Predictions of a model fitted to DFT for possibly hypothetical materials

At the ML-r²SCAN+rVV10 level, SrSeS3 (P2_1/m, no. 11) shows a hole effective mass m_h* of 0.86 m_e. According to ML-r²SCAN+U, a (1 1 2) slab of CoPdO3 (P2_1/m, no. 11) has an ionization energy of 6.21 eV. At the ML-hybrid DFT (HSE06) level, interstitial Cu in YSF (P4/nmm) (remark: further charges may be stable) shows a trap level E_t − E_v (0/1+) of 2.28 eV. At the ML-r²SCAN with HSE06 band edges level, P replacing S in wurtzite-kesterite CZSiS (Δμ at the growth limit of lowest defect ΔH_f) (remark: further charges may be stable) shows a midgap formation energy of 0.56 eV. At the ML-DFT (r2SCAN) level, FeV48Si15 (P1, no. 1) shows a shear modulus G of 94 GPa. According to ML-DFT (r2SCAN), a-Te63Ga27Se10 (remark: a learned potential made the glass) has a zero-frequency dielectric constant of 21.9. According to ML-HSE06 + spin-orbit coupling, a Si/Zn0.25Mg0.75S0.875Te0.125 heterostructure on InP(001) (remark: this method failed a lab check) has a VBO (Si relative to Zn0.25Mg0.75S0.875Te0.125) of 1.33 eV. At the ML-r²SCAN+rVV10 level, the Zr2SiNSe2 bilayer (remark: this method failed a lab check) shows a separation energy per unit area of 0.364 J/m^2.